# Predictions of a model fitted to DFT (not calculations)

Task: estimate the ML-DFT (r2SCAN) result for Zr3Bi3In2Al (space group Amm2).
Answer: plasma frequency 2.7 eV

Task: estimate the ML-r2SCAN+rVV10 result for ScAsSe (space group No. 139).
Answer: plasma frequency 4.6 eV

Task: estimate the ML-DFT (r2SCAN) result for intermetallic Sc6RhPd5 (space group No. 119).
Answer: plasma frequency 5.6 eV

Q: What does ML-r2SCAN, from the Fermi surface give for intermetallic CuNi2Ir3 (space group No. 191)?
A: The mean plasma frequency is 5.3 eV.